Machine-learning estimates for real and hypothetical materials.

With ML-DD-RSH-CAM, we obtain for Zn on In's site in In3AlP4 (space group P-43m) (remark: further charges may be stable) a (+/0) defect level above the top of the valence band of 0.0 eV. With ML-r2SCAN+U, we obtain for Be3Ni5O8 (space group R-3m) (remark: without LO-TO splitting) a highest Γ-point phonon frequency of 824 cm^-1. With ML-HSE06, we obtain for Ca4Li6O12(O2) (space group Cmc2_1) an estimated band gap of 2.6 eV. Calculations on the Re(0001)–1L-arsenene interface with ML-r2SCAN+rVV10 yield an energy per unit area to separate the interface into unrelaxed slabs of 1.7 J/m2. Calculations on AlAs/InAs0.0625P0.9375 on GaAs(001) with ML-HSE06+SOC (remark: this method failed a lab check) yield a VBM of the first layer relative to the second layer of -0.3 eV. With ML-r2SCAN, we obtain for Sr(ScF4)(PF6) (space group P-62m) a mh* of 12 m0. With ML-r2SCAN, we obtain for the crystalline AlTaN2/amorphous ZrO2 interface (remark: a learned potential made the glass; this method failed a lab check) an eWF of 3.9 eV. Calculations on NiAl(110) on Li2SiO3(100) (lithium metasilicate structure) with ML-r2SCAN+rVV10 with HSE06 band edges yield an n-type barrier height of 3.2 eV. With ML-HSE06, we obtain for AuZn2AlTe4 (space group I-42m) a high-frequency dielectric constant ε∞ of 8. Calculations on a sulfur vacancy in AgGa2PS2 (space group I-4m2) (optimal growth conditions for forming the defect) with ML-r2SCAN with HSE06 band edges (remark: further charges may be stable) yield a midgap formation energy of 1.5 eV. Calculations on the Cu(100)–1L-WS2 interface with ML-r2SCAN+rVV10 yield an energy per unit area to separate the interface into unrelaxed slabs of 0.9 J/m2. Calculations on zircon-type holmium vanadate with ML-HSE06 yield a high-frequency dielectric constant ε∞ of 3.8.